At the ML-DFT (r2SCAN) level, B2As2O7F2 (space group P-3) shows a predicted minimum direct band gap of 5.25 eV.